{"formula": "W3Ge2", "sg": "No. 12", "xc": "ML-r²SCAN", "Debye-averaged speed of sound [km s⁻¹]": 3.1}
{"formula": "BaPPd2As2", "sg": "No. 164", "xc": "ML-r²SCAN", "B/G": 3.4}